## RbUSbO6 [P41]
ML-r2SCAN results
density ρ: 6.12 g/cm3

## Si2InN [P63/mmc]
ML-r2SCAN results
density ρ: 4.43 g/cm3

## Ag3Bi3ZrS8 [R-3m]
ML-r2SCAN+rVV10 results
density ρ: 6.34 g/cm3

## Ti2BeRu35O3 [P4mm]
ML-r2SCAN results
density ρ: 11.4 g/cm3

## Ir8BiSe [Pmm2]
ML-r2SCAN results
density ρ: 17.6 g/cm3

## Rh2NiPdSe6 [R3]
ML-r2SCAN results
density ρ: 7.48 g/cm3

## K2Ca3Ge3O10 [P-1]
ML-HSE06 results
density ρ: 3.55 g/cm3

## potassium tetrachloroborate [I-42m]
ML-r2SCAN results
density ρ: 2.01 g/cm3